Approximate values: calculated results with some random noise added.

Within approximate r2SCAN meta-GGA, the E(d = 4.37 Å) − E(nearest pair) for q = +1 (lowest found) for the Y-Zr pair (Y_Al–Zr_Al) in w-AlN comes to -0.07 eV.
In this work, the association energy for neutral defects (positive = bound) for Mg on Ga's site next to interstitial Ga in wurtzite GaN (P63mc) (remark: Mg_Ga–Ga_i(+2) has rearranged away from the named sites) at the approximate HSE06 hybrid DFT level is 4.3 eV.
Property: CBO (film − the substrate); system: the orthorhombic MgTi2O5(001)/brownmillerite Ca2Al2O5(010) heterojunction; approximate r²SCAN+rVV10 with HSE06 band edges value: about -2.33 eV.
The approximate HSE06 hybrid DFT prediction for the dopant energy at the interface relative to that in bulk Si0.5Ge0.5 of Pb substituting for Ge or Si at the Si0.5Ge0.5/Si(001) heterointerface (sheet concentration of 1.69×10¹⁴ atoms/cm²) (remark: the alloy is an ordered stand-in) is about 0.04 eV.
Modelling the antimony dopant replacing germanium at site 3 of atomic plane 4 (coordinated by 1 Ge and 3 Si) at the interface between Si0.5Ge0.5 and amorphous Ti0.50(Si,Ge)0.50, sample 2 with approximate HSE06 + spin-orbit coupling, one finds that the Φ_Bn shift is about -0.42 eV.
The approximate r²SCAN (VASP, relaxed, k points: 4) functional places the Φ_Bn shift for the B-for-Si substitution at plane 3, site 1 (4-fold coordinated by Si) in a-Ti0.50Si0.50-on-Si contact sample 26 at about 0.4 eV.
Approximate r2SCAN meta-GGA predicts the migration energy for two-dimensional diffusion in the (0 0 1) plane for Ti_i migration in wurtzite GaN (q=+3, unpaired electrons: 1) to be 1.94 eV.
Evaluating the change in the band offsets of Al0.5Ga0.5As relative to GaAs for a substitutional Fe impurity (Al or Ga site) at the Al0.5Ga0.5As/GaAs(001) interface (sheet concentration of 1.56×10¹⁴ atoms/cm²) with approximate HSE06 hybrid DFT gives about 0.02 eV.
According to approximate HSE06 hybrid DFT, the association energy for neutral defects (positive = bound) for the In-O pair (In_Si–O_i) in c-Si equals -0.19 eV.
